ML estimates for known or invented materials (not calculations).

ML-r2SCAN predicts that Ce4PaS10 in I4/m has an enthalpy of formation of -2.10 eV/atom.